Approximate values from a learned model for materials that may not exist (not first-principles results)

(101) orthorhombic Sr-Ag-Ga compound Sr6Ag5Ga surface (Immm, no. 71)
functional: ML-r2SCAN meta-GGA
surface energy: 0.58 J/m²

glassy Ag6Ge22Se58Te14
functional: ML-r2SCAN with HSE06's shift
remark: a learned potential made the glass; this method failed a lab check
estimated Tauc gap: 1.15 eV

tetragonal Al-V-Ni-Rh compound Al15V24Ni2Rh15 (P4/mbm, no. 127)
functional: ML-r2SCAN meta-GGA
plasma frequency: 1.85 eV

Gd2MgTiO6 (P21/c)
functional: ML-HSE06 hybrid DFT
electronic permittivity: 4.33

tetragonal Mn-Ru-In compound MnRu4In3 (I4/mmm, no. 139)
functional: ML-r2SCAN meta-GGA
estimated band gap: 0.00 eV

monolayer SnSe2 on Ir(110)
functional: ML-r2SCAN+rVV10 with HSE06 band edges
remark: this method failed a lab check
electron barrier: 0.27 eV

orthorhombic Ag2TiSe3C (Pmn21, no. 31)
functional: ML-r2SCAN+rVV10
estimated band gap: 0.14 eV

tetragonal LaMn2Al4Zn30Cu8 (I4/mmm, no. 139)
functional: ML-r2SCAN meta-GGA
formation energy: -0.11 eV per atom

monoclinic CsAuO4 (cesium gold oxide) (C2/c, no. 15)
functional: ML-HSE06 hybrid DFT
estimated band gap: 3.14 eV

Sr2AuMgIn2 (P-6m2)
functional: ML-r2SCAN meta-GGA
estimated band gap: 0.00 eV

tetragonal Zr-Nb-Cu compound Zr2Nb2Cu (I4/mmm, no. 139)
functional: ML-r2SCAN meta-GGA
estimated band gap: 0.00 eV

monoclinic Zn(H2PO4)2·2H2O (P21/c, no. 14)
functional: ML-r2SCAN+U+rVV10 and HSE06
static dielectric constant: 5.84